crystal & functional & remark & electron barrier [eV] \\
\hline
WC-type MoP(0001)/rhombohedral NaHF2(01-12) contact & ML-r2SCAN+rVV10 with HSE06 band edges & this method failed a lab check & 2.11 \\